Estimated by a model fitted to DFT

zinc-blende SiGe, complex formed by sodium in an interstitial position and fluorine in an interstitial position (Na(i)–F(i)), compositionally ordered alloy; ML-HSE; binding energy (positive if they attract) (Fermi level at the conduction band's bottom) 0.56 eV
zinc-blende GaAs (F-43m, #216), complex formed by a substitutional strontium impurity at the gallium site and a substitutional aluminum impurity at the gallium site (Sr(Ga)–Al(Ga)); surrogate HSE; binding energy (positive if they attract) (Fermi level at the conduction band's bottom) 0.06 eV
monoclinic HfO2, complex formed by an oxygen self-interstitial and a substitutional lithium impurity at the hafnium site (O(i)–Li(Hf)); ML-predicted HSE (remark: shallow levels aren't counted); transition level above valence band (-3/-5) 3.23 eV
4H-SiC, W(i) diffusion, +2 charge state; ML-r²SCAN; migration barrier 2.36 eV
corundum Al2O3, Si(i) diffusion, +2 charge state; surrogate r²SCAN; migration barrier 2.53 eV
c-Si, complex formed by tin on a lattice site and gold on a lattice site (Sn(Si)–Au(Si)); ML-predicted HSE; binding energy (positive if they attract) (Au_Si(-1) + Sn_Si(0) → Au_Si–Sn_Si(-1)) 0.23 eV
zircon-type HfSiO4, complex formed by a substitutional nitrogen impurity at the oxygen site and a substitutional magnesium impurity at the hafnium site (N(O)–Mg(Hf)); ML-HSE; binding energy (positive if they attract) (Fermi level at mid-gap) -0.85 eV
h-BN (P6_3/mmc, #194), complex formed by a substitutional lithium impurity at the boron site and a substitutional bromine impurity at the nitrogen site (Li(B)–Br(N)); ML-HSE; binding energy (positive if they attract) (Br_N(+2) + Li_B(-2) → Br_N–Li_B(0)) 4.43 eV
HfZrO4 (Pc, #7), complex formed by a substitutional fluorine impurity at the oxygen site and a substitutional barium impurity at the zirconium site (F(O)–Ba(Zr)), compositionally ordered alloy; ML-estimated HSE (remark: shallow levels aren't counted); transition level above valence band (+2/+1) 0.6 eV
wurtzite AlN, complex formed by vanadium in an interstitial position and a substitutional arsenic impurity at the nitrogen site; surrogate HSE (remark: shallow levels aren't counted); transition level below conduction band (+1/0) 1.37 eV
zinc-blende BAs, Br(i) diffusion, -1 charge state; ML-estimated HSE; migration barrier 1.57 eV
rutile (TiO2), complex formed by a substitutional silicon impurity at the titanium site and a substitutional nitrogen impurity at the oxygen site (Si(Ti)–N(O)); ML-HSE; binding energy (positive if they attract) (between neutral defects) 0.09 eV
GaP (F-43m), Pt migration by the interstitial mechanism, zinc-blende, charge 0; ML-predicted r²SCAN; migration barrier 0.69 eV
cubic diamond (C), complex formed by iron in an interstitial position and silicon on a lattice site (Fe(i)–Si(C)); ML-estimated HSE; binding energy (positive if they attract) (Si_C(0) + Fe_i(+2) → Si_C–Fe_i(+2)) 0.48 eV
diamond-cubic Ge (Fd-3m, #227), complex formed by magnesium on a lattice site and hydrogen on a lattice site (Mg(Ge)–H(Ge)); surrogate HSE; binding energy (positive if they attract) (H_Ge(-3) + Mg_Ge(-2) + 2 h⁺ → H_Ge–Mg_Ge(-3)) -0.11 eV
InGaZnO4 (P2/m, #10), complex formed by an oxygen self-interstitial and the gallium vacancy (O(i)–V(Ga)), compositionally ordered alloy; ML-HSE (remark: shallow levels aren't counted); transition level above valence band (+1/-1) 1.38 eV